Estimates, from a fitted model

Columns: ML-estimated C_11 [GPa]; ML-estimated volume modulus [GPa]; ML-estimated Debye temperature [K]; ML-estimated volume per atom [Å³]; ML-estimated highest phonon frequency [THz]
Re0.95Fe0.05 571 373 400 14.5 5.35
Nd0.05Pr0.95N5.87 90 48.4 300 14.6 65.7
CsBa2CdBr7 37 18.2 130 35 5.66
ZnP2N3 250 146 640 11.3 31.1
CrTeGa 90 42.9 230 21 8.02
W3Sb7 190 123 270 22 6.91
Mn7Ir2 200 145 380 13.4 8.43
Tb3BMoO9 210 129 400 12.2 37.2
CrCoAg 190 127 330 13.9 8.10
cubic Hf0.82Y0.18O1.909 (space group Fm-3m, cubic) 390 189 460 11.9 23.8
Ta0.8Nb0.2 270 191 250 18.0 5.78
DyGaCu2 140 96 280 16.5 6.16
PbMg0.24Nb0.76O3 150 98 330 13.5 24.6
cubic Ba0.8Sr0.2O0.96 (space group Fm-3m, cubic) 130 77 300 20 7.75
ordered Tm2Mg1.5Cd0.5Te5 62 39.3 180 31 7.02
Hg0.85Cd0.15Cl 26 20.7 120 27 8.44